{"compound": "magnesium in silver at 700 K", "method": "ML-r2SCAN", "free energy of segregation to grain boundaries [eV]": -0.1}
{"compound": "Cr2CaO4", "space_group": "Cm", "method": "ML-PBEsol+U", "electronic permittivity": 5.1}
{"compound": "AlIn2Sb3", "space_group": "C2", "method": "ML-HSEsol", "static permittivity": 14}
{"compound": "HoCo2Ga3", "space_group": "Cmcm", "system": "(132) surface", "method": "ML-r2SCAN", "work function [eV]": 4.1}